compound, method, remark, ε(0)
melt-quenched amorphous Nb0.74Ge0.14Ti0.12O2.37, ML-r2SCAN, a learned potential made the glass, 21
"melt-quenched amorphous silicon lanthanum aluminum oxynitride (La/(Si+La+Al) = 0.35, Al/(Si+La+Al) = 0.05, N/(N+O) = 0.15)", ML-r2SCAN, a learned potential made the glass, 12
amorphous Hf61Ti30Yb9 oxide, ML-r2SCAN, a learned potential made the glass, 21
melt-quenched amorphous Ti0.46Si0.34Pb0.2O1.8, ML-r2SCAN, a learned potential made the glass, 15
amorphous In88Se12 oxide, ML-r2SCAN, a learned potential made the glass, 16
amorphous Si66B24Ge10 oxide, ML-r2SCAN, a learned potential made the glass, 3.8
"melt-quenched amorphous barium aluminum yttrium boron oxynitride (Al/(Ba+Al+Y+B) = 0.36, Y/(Ba+Al+Y+B) = 0.17, B/(Ba+Al+Y+B) = 0.08, N/(N+O) = 0.41)", ML-r2SCAN, a learned potential made the glass, 15
"melt-quenched amorphous germanium strontium lanthanum oxynitride (Sr/(Ge+Sr+La) = 0.33, La/(Ge+Sr+La) = 0.19, N/(N+O) = 0.43)", ML-r2SCAN, a learned potential made the glass, 15
amorphous Si87Mg13 oxynitride with 62% N, ML-r2SCAN, a learned potential made the glass, 8
melt-quenched amorphous In0.38Mg0.25Al0.2Zn0.17O1.29, ML-r2SCAN, a learned potential made the glass, 13
melt-quenched amorphous Se0.63Ge0.19As0.09Si0.09, ML-r2SCAN, a learned potential made the glass, 8
"melt-quenched amorphous silicon aluminum oxynitride (Al/(Si+Al) = 0.33, N/(N+O) = 0.41)", ML-r2SCAN, a learned potential made the glass, 7.2
melt-quenched amorphous Te0.48In0.36Ge0.16, ML-r2SCAN, a learned potential made the glass, 27
"melt-quenched amorphous silicon hafnium scandium oxynitride (Hf/(Si+Hf+Sc) = 0.33, Sc/(Si+Hf+Sc) = 0.1, N/(N+O) = 0.32)", ML-r2SCAN, a learned potential made the glass, 11
amorphous As48Zn25W17Ga10 oxide, ML-r2SCAN, a learned potential made the glass, 9
melt-quenched amorphous Ge0.68Se0.18S0.14, ML-r2SCAN, a learned potential made the glass, 22